Surrogate-model predictions

At the surrogate HSE06 level, the Sn_Si-Cr_i pair in α-quartz SiO2 (remark: shallow levels aren't counted) shows a (0/-1) level measured from the valence band maximum of 6.7 eV.
According to surrogate HSE06, substitutional Ca on the Ga site directly beside Cu at an interstitial site in monoclinic Ga2O3 has a binding energy (attraction positive) for Ca_Ga(0) + Cu_i(+2) → Ca_Ga–Cu_i(+2) of 0.53 eV.
At the ML-estimated HSE06 level, C replacing a N atom next to an extra, interstitial Cu atom in alpha-GaN shows a charge-neutral pair binding energy of 3.46 eV.
According to ML-HSE06, the Ga_C-O_C complex in 4H-SiC has a fixed-charge binding energy (q = 0) of 1.14 eV.
At the ML-estimated HSE06 level, a single Se atom replacing As directly beside Nb at a site normally held by Ga in zinc-blende GaAs shows a complex binding energy for total charge +2 of -0.23 eV.
At the estimated HSE06 level, a nearest-neighbor pair of a K_W substitution and substitutional In on the W sublattice in bulk 2H-WSe2 (remark: shallow levels aren't counted) shows a transition level for 0/-1 relative to the VBM of 0.38 eV.
According to ML-HSE06, substitutional P on the Sn site next to the Sn vacancy in rutile SnO2 has a pair binding energy at total charge -2 of 2.23 eV.
According to ML-predicted HSE06, arsenic at a silicon site next to boron replacing a hafnium atom in hafnon, HfSiO4 has a defect-pair binding energy for As_Si(-1) + B_Hf(-3) → As_Si–B_Hf(-4) of 0.42 eV.
At the surrogate HSE06 level, F replacing an As atom paired with interstitial Cr in zinc-blende AlAs shows a binding energy with pair and constituents neutral of 1.32 eV.
At the estimated HSE06 level, substitutional Si on the Hf site adjacent to Re occupying one Hf site in monoclinic HfO2 shows a binding energy (positive if they attract) (Re_Hf(+2) + Si_Hf(0) → Re_Hf–Si_Hf(+2)) of 0.61 eV.
According to estimated HSE06, the 0 state of substitutional O on the N sublattice diffusing with a N vacancy in AlN (P63mc) (wurtzite) has a long-range migration barrier of 5.13 eV.
At the surrogate HSE06 level, the Ag_Zn-V_O complex in wurtzite ZnO (remark: shallow levels aren't counted) shows a +2/+1 thermodynamic level (from VBM) of 0.17 eV.
At the ML-predicted r2SCAN level, Cu interstitial in charge state 0 in YF3 (Pnma) (orthorhombic) shows a hopping barrier for long-range diffusion of 0.56 eV.
According to estimated HSE06, the 0 state of C on the O site paired with a O vacancy in BeO (wurtzite) has a diffusion barrier of 3.07 eV.
At the ML-predicted HSE06 level, a nearest-neighbor pair of a potassium atom at an interstitial site and an Y_Hf substitution in Hf0.5Zr0.5O2 in hafnia's polar orthorhombic form, with Hf and Zr in alternate (001) planes shows a neutral binding energy of 5.04 eV.
According to ML-estimated r2SCAN, interstitial Cr diffusion in ZrO2 (P42/nmc) (tetragonal, charge +2) has a kinetic barrier to long-range diffusion of 2.22 eV.
At the ML-estimated HSE06 level, the Sn_In-Be_i pair in CuAu-I ordered InGaAs2 (an ordered alloy) shows a binding energy (positive if they attract) (Sn_In(+1) + Be_i(+2) + 2 e⁻ → Sn_In–Be_i(+1)) of -0.17 eV.
According to ML-estimated HSE06, the W_Al substitutional defect immediately neighbouring a single O vacancy in α-Al2O3 (R-3c) has a binding energy (attraction positive) for W_Al(+2) + v_O(+2) → W_Al–v_O(+4) of -1.42 eV.
At the surrogate HSE06 level, W(C) diffusing via V(C) carrying total charge 0 in C (diamond-cubic) shows an energy barrier for diffusion (excluding formation) of 8 eV.
At the estimated HSE06 level, the Ag_In-Be_In pair in zinc-blende InP shows a binding energy (positive if they attract) (Ag_In(-2) + Be_In(-1) → Ag_In–Be_In(-3)) of -0.51 eV.
According to ML-predicted HSE06, one I atom in place of a host Ge atom in the first coordination shell of one Sn atom in place of a host Ge atom in germanium (remark: shallow levels aren't counted) has a transition level above valence band (+3/+2) of 0.21 eV.
According to surrogate r2SCAN, tellurium migration by the vacancy mechanism in GeO2 (P42/mnm) (rutile, on O's site, paired with a vacancy of O, charge +2) has a diffusion barrier of 3.07 eV.
According to surrogate HSE06, the nearest-neighbour configuration of a single O interstitial and substitutional Ta on the Si site in SiGe, ordered as zinc blende (the real alloy is random) has a pair binding energy at total charge 0 of 0.42 eV.
At the surrogate HSE06 level, the Si-on-Y substitution paired with the Zn_Y substitutional defect at nearest-neighbour distance in cubic Y2O3 (Ia-3) shows a binding energy (positive if they attract) (Si_Y(-1) + Zn_Y(-1) → Si_Y–Zn_Y(-2)) of 0.46 eV.